Surrogate-model predictions

Formula, Method, Work of separation W_sep [J/m²]
film of Li(100) on Ag(111), ML-estimated r2SCAN+rVV10, 1.57